K2CdF6 (#225) / ML-r2SCAN+U / estimated band gap 0.89 eV
Ru2I5Br (Amm2) / ML-r2SCAN+rVV10 / estimated band gap 0.09 eV
Zn2InPS2 (P31m) / ML-r2SCAN+rVV10 / estimated band gap 1.69 eV
Au2Si3Bi (#11) / ML-r2SCAN / estimated band gap 0.00 eV